Estimates, from a fitted model

ML-estimated thermal conductivity [W/m·K]
Cd0.85Sr0.15Cl2 (Fm-3m) = 0.74
HfGaS = 19
La₀.₈Ca₀.₂MnO₃ = 4.8
Li₄KHSe₂S = 1.9
CsBiMo₂O₈ = 1.1
KSn2AuO6 = 4.2
Ba₀.₄₄Sr₀.₅₆SnO₃ = 3.8
IrCo₂O₄ = 5.1
Zr₀.₇Ti₀.₃NiSb = 5.4
Ge₂Ru = 6.1
LuDyLi₂F₈ = 3.7
RbLu(WO4)2 = 2.7
CaKF3 = 4.4
Hf₃Sb₄Pt₃ = 2.4
CdK₉GeSb₅ = 0.60
Zn₀.₆Be₀.₄Se = 5.9
Ca0.5Sr0.5F2 = 4.4
NaLuTe2O8 = 3.0
GeSiS₃ = 2.6
Os₂KSb₂ (I4/mmm) = 8
Cu₀.₆₈Ag₀.₃Hf₀.₅In₀.₅Te₂ = 1.1
CI₂ = 2.9
NiCeSb = 2.4
SnZn₂Sb₂ = 2.8